{"formula": "Nb₂CS₂/1L SnS", "xc": "ML-r2SCAN+rVV10", "unrelaxed W_sep [J m⁻²]": 0.41}
{"formula": "Pm-3m Fe4N(110) on F-43m AlAs(110)", "xc": "ML-r2SCAN+rVV10", "remark": "this method failed a lab check", "work of separation per unit area [J m⁻²]": 2.23}
{"formula": "tetragonal Ta₂MgO₆", "sg": "P4₂/mnm", "case": "(110) surface plane, from the bulk band edges", "xc": "ML-HSE06", "VBM depth below vacuum [eV]": 8.63}
{"formula": "tetragonal ordered CuGa₀.₅Al₀.₅Se₂", "sg": "I-42m", "case": "T = 300 K", "xc": "ML-r2SCAN+rVV10", "κ_lat without phonon-isotope scattering [W/mK]": 7.5}
{"formula": "Fm-3m MgS(100) on I4/mmm MoSi2(101), fit 4", "xc": "ML-r2SCAN+rVV10", "remark": "this method failed a lab check", "work of separation per unit area [J m⁻²]": 0.73}
{"formula": "tetragonal MoNb₄Ti₃C₈", "sg": "P-4m2", "case": "(112) surface plane", "xc": "ML-BEEF-vdW, on RPBE's structures", "H adsorption energy (BEEF-vdW) [eV]": -0.09}
{"formula": "a-Co₄₅Fe₂₁B₃₀P₄", "xc": "ML-r2SCAN", "remark": "a learned potential made the glass", "dens. [g/cm³]": 7.60}
{"formula": "Fm-3m LiH(100) on Pnma SrCaSn(001)", "xc": "ML-r2SCAN+rVV10", "remark": "this method failed a lab check", "work of separation per unit area [J m⁻²]": 0.51}
{"formula": "melt-quenched amorphous Ge₁₈Te₈₂", "xc": "ML-r2SCAN+D3", "remark": "a learned potential made the glass", "formation energy per atom (ΔE_f) [eV/atom]": 0.09}
{"formula": "rhombohedral LiAsF₆", "sg": "R-3", "case": "C substituting for As", "xc": "ML-DD-RSH-CAM", "remark": "further charges may be stable", "(1-/0) acceptor level above the valence band [eV]": 6.31}
{"formula": "orthorhombic ZnGaNb", "sg": "Fdd2", "case": "(010) surface plane", "xc": "ML-r2SCAN", "γ_surf [J m⁻²]": 1.87}
{"formula": "rhombohedral La₈NTe₃O₃", "sg": "R-3m", "xc": "ML-r2SCAN+rVV10", "intraband plasma frequency [eV]": 2.18}
{"formula": "orthorhombic Sr₃SeO₆", "sg": "Pmma", "xc": "ML-r2SCAN", "ε_∞": 3.47}
{"formula": "cubic TiRu(100) on orthorhombic Sr₂Ta₂O₇(010)", "xc": "ML-r2SCAN+rVV10", "remark": "this method failed a lab check", "work of separation per unit area [J m⁻²]": 1.74}
{"formula": "melt-quenched amorphous Ge₄As₄Sb₈Se₈₄", "xc": "ML-r2SCAN+D3", "remark": "a learned potential made the glass", "formation energy per atom (ΔE_f) [eV/atom]": 0.01}
{"formula": "hexagonal Ga", "sg": "P6₃/mmc", "case": "dilute W solute", "xc": "ML-r2SCAN", "impurity solution energy relative to its pure element [eV]": 1.72}
{"formula": "tetragonal SnF₄(001)/monoclinic In₆S₇(101) interface", "xc": "ML-r2SCAN+rVV10 with HSE06 band edges", "valence band offset E_v(SnF₄) − E_v(In₆S₇) [eV]": -5.52}
{"formula": "triclinic P₆H₇ClIBrO₄", "sg": "P-1", "xc": "ML-r2SCAN+rVV10", "m_h* [m_0]": 3.18}
{"formula": "melt-quenched amorphous 89TeO₂·11MgO", "xc": "ML-r2SCAN", "remark": "a learned potential made the glass", "estimated energy gap including band tails [eV]": 2.31}
{"formula": "amorphous Sn49Sr44Ta7 oxide", "xc": "ML-r2SCAN+rVV10", "remark": "a learned potential made the glass", "dens. [g/cm³]": 5.72}
{"formula": "monoclinic Cu₃Tl₃Sr₃P₁₄", "sg": "C2/m", "xc": "ML-r2SCAN", "modulus of elasticity in shear [GPa]": 24.7}
{"formula": "monoclinic BiI₂BrO₉", "sg": "P2₁", "xc": "ML-r2SCAN", "electron effective mass [m_0]": 1.76}
{"formula": "Na2Ba3O4", "sg": "P-3m1", "xc": "ML-r2SCAN", "electron effective mass [m_0]": 0.74}
{"formula": "trigonal Pt₃Na₂Y", "sg": "P-3m1", "xc": "ML-r2SCAN", "intraband plasma frequency [eV]": 5.19}